- melt-quenched amorphous Si0.79Ca0.14Y0.07OxNy (N/(N+O) = 0.59): ML-r²SCAN+rVV10 (remark: a learned potential made the glass) formation energy -1.94 eV atom⁻¹
- NaBi5Se8 in P21/m, (10-1) surface, from the bulk band edges: ML-HSE06 ionization potential (IP) 5.24 eV
- La3Mg3MnZn7Pd17 in Amm2: ML-r2SCAN plasma frequency 3.14 eV
- Zr4VN7 (zirconium vanadium nitride) in C2/m: ML-r2SCAN electronic contribution to the dielectric constant from r2SCAN 12.2